Properties predicted by machine learning for real and hypothetical materials (not simulated directly)

formula & space group & case & theory & remark & result \\
\hline
ScYB$_2$N$_4$ & R$\bar{3}$m, rhombohedral & neutral N monovacancy, under nitrogen-rich conditions & ML-DFT-r2SCAN & - & defect formation enthalpy ΔH$_f$ 4.3 eV \\
film of HfN on Si(100), with S segregation & - & - & ML-r²SCAN with HSE06 band edges & this method failed a lab check & n-type Schottky barrier 0.5 eV \\